Surrogate-model predictions

Crystal  Theory  Remark  Result
YbPd(110) [Pm-3m]/TaON(100) [P2_1/c] interface  ML-predicted r²SCAN+rVV10  this method failed a lab check: work of separation  work per unit area to separate the interface into two free surfaces 1.99 J/m²
Pm-3m BaMoO3(100) on I4/mcm Mo2B(001)  ML-predicted r²SCAN+rVV10  -  work per unit area to separate the interface into two free surfaces 4.43 J/m²
W(110) [Im-3m]/Hf2Si(211) [I4/mcm] interface  ML-predicted r²SCAN+rVV10  -  work per unit area to separate the interface into two free surfaces 5.17 J/m²
Fd-3m SrPd2(100) on Pm-3m PaIr3(100)  ML-predicted r²SCAN+rVV10  -  work per unit area to separate the interface into two free surfaces 3.32 J/m²
NbSb2(20-1) [C2/m]/NaCl(100) [Fm-3m] interface  ML-predicted r²SCAN+rVV10  this method failed a lab check: work of separation  work per unit area to separate the interface into two free surfaces 0.23 J/m²
ScS(100) [Fm-3m]/Cu(110) [Fm-3m] interface  ML-predicted r²SCAN+rVV10  -  work per unit area to separate the interface into two free surfaces 1.95 J/m²
Mo2N(101) [I4_1/amd]/Pd16S7(110) [I-43m] interface  ML-predicted r²SCAN+rVV10  -  work per unit area to separate the interface into two free surfaces 4.58 J/m²
Mo3Si(100) [Pm-3n]/OsSi(100) [P2_13] interface  ML-predicted r²SCAN+rVV10  this method failed a lab check: work of separation  work per unit area to separate the interface into two free surfaces 5.45 J/m²
Pm-3m ScAl3(110) on Fm-3m LaP(100)  ML-predicted r²SCAN+rVV10  this method failed a lab check: work of separation  work per unit area to separate the interface into two free surfaces 1.28 J/m²
AuZn(110) [Pm-3m]/La2Si2O7(011) [P2_1/c] interface  ML-predicted r²SCAN+rVV10  this method failed a lab check: work of separation  work per unit area to separate the interface into two free surfaces 0.84 J/m²
Hf2Si(211) [I4/mcm]/Cu(100) [Fm-3m] interface  ML-predicted r²SCAN+rVV10  -  work per unit area to separate the interface into two free surfaces 3.56 J/m²
Al(001)/Mo-terminated Mo2B(001) stack  ML-predicted r²SCAN+rVV10  this method has passed no lab check, and failed one on pairs that react  reversible work per unit area to separate the interface into two free surfaces 4.21 J/m²
Be(0001)/SnO(001) stack  ML-predicted r²SCAN+rVV10  this method failed a lab check: a work of adhesion's change between two substrates  reversible work per unit area to separate the interface into two free surfaces 0.53 J/m²
R-3m SrZrN2(10-14) on Cmmm CdUO4(010)  ML-predicted r²SCAN+rVV10  -  work per unit area to separate the interface into two free surfaces 1.17 J/m²
CoAl(110)/polar orthorhombic hafnia-structured ZrO2(100) stack  ML-predicted r²SCAN+rVV10  this method failed a lab check: a work of adhesion's change between two substrates  reversible work per unit area to separate the interface into two free surfaces 1.51 J/m²
Pm-3m CoGa(110) on Im-3m Fe(100)  ML-predicted r²SCAN+rVV10  -  work per unit area to separate the interface into two free surfaces 3.82 J/m²
LaMg(100) [Pm-3m]/LaPt2(110) [Fd-3m] interface  ML-predicted r²SCAN+rVV10  -  work per unit area to separate the interface into two free surfaces 3.01 J/m²
Rh(111)/Ti-terminated Ti5Si3(0001) stack  ML-predicted r²SCAN+rVV10  this method has passed no lab check, and failed one on pairs that react  reversible work per unit area to separate the interface into two free surfaces 5.28 J/m²
Cu(111) [Fm-3m]/ZrCoBi(110) [F-43m] interface  ML-predicted r²SCAN+rVV10  this method failed a lab check: work of separation  work per unit area to separate the interface into two free surfaces 2.52 J/m²
PbS(111) [Fm-3m]/SrV2O6(100) [Pnma] interface  ML-predicted r²SCAN+rVV10  -  work per unit area to separate the interface into two free surfaces 0.34 J/m²
Pm-3n V3Si(100) on Pm-3m ScAl3(100)  ML-predicted r²SCAN+rVV10  -  work per unit area to separate the interface into two free surfaces 3.46 J/m²
Ti2InN(0001) [P6_3/mmc]/Hf2Ge(112) [I4/mcm] interface  ML-predicted r²SCAN+rVV10  -  work per unit area to separate the interface into two free surfaces 4.1 J/m²
V3Ge(110) [Pm-3n]/NbIr3(111) [Pm-3m] interface  ML-predicted r²SCAN+rVV10  -  work per unit area to separate the interface into two free surfaces 5.2 J/m²
CuAu(001) [P4/mmm]/Nb5Se4(100) [I4/m] interface  ML-predicted r²SCAN+rVV10  -  work per unit area to separate the interface into two free surfaces 1.34 J/m²